Learned estimates of DFT results for known or invented materials

compound, method, unrelaxed work of separation W_sep [J m⁻²]
TiS2/ML WSSe (S side down) contact, ML-r2SCAN+rVV10, 0.3
PdTe2/ML GaTe contact, ML-r2SCAN+rVV10, 0.3
Td-WTe2/ML PdSe2 contact, ML-r2SCAN+rVV10, 0.3
monolayer α-In2Se3 (octahedral In down) on Re(10-10), ML-r2SCAN+rVV10, 4.6
monolayer GaTe on RuO2(110), ML-r2SCAN+rVV10, 0.4
Td-MoTe2/ML WSi2N4 contact, ML-r2SCAN+rVV10, 0.3
Pt3Sn(111)/ML phosphorene contact, ML-r2SCAN+rVV10, 2.1
IrO2(110)/ML MoS2 contact, ML-r2SCAN+rVV10, 0.5
monolayer α-In2Se3 (octahedral In down) on Ni(100), ML-r2SCAN+rVV10, 4.3
IrO2(110)/ML WSSe (Se side down) contact, ML-r2SCAN+rVV10, 0.5
ZrN(100)/ML α-In2Se3 (tetrahedral In down) contact, ML-r2SCAN+rVV10, 1.6
TiC(100)/ML WSSe (Se side down) contact, ML-r2SCAN+rVV10, 0.4
Re(0001)/ML α-In2Se3 (tetrahedral In down) contact, ML-r2SCAN+rVV10, 3.0
HfTe2/ML BiOBr contact, ML-r2SCAN+rVV10, 0.2
Os(0001)/ML α-In2Se3 (tetrahedral In down) contact, ML-r2SCAN+rVV10, 2.6
W(111)/ML PtTe2 contact, ML-r2SCAN+rVV10, 2.9